Machine-learning estimates, not calculations

Crystal & Theory & Remark & Work of separation [J/m2] \\
\hline
TiSi$_{2}$(111) (Fddd) on top of cubic CoGa(110) & surrogate r²SCAN+rVV10 & - & 2.9 \\
tetragonal BaHI(001) on top of cubic KBr(100) & surrogate r²SCAN+rVV10 & - & 0.2 \\
Fd-3m PrPt2(111) on R-3m Bi2Se3(0001) & surrogate r²SCAN+rVV10 & this method failed a lab check: work of separation & 1.8 \\
Mg(0001) deposited on TiSi$_{2}$(010) (C54 type) & surrogate r²SCAN+rVV10 & this method has passed no lab check, and failed one on pairs that react & 1.7 \\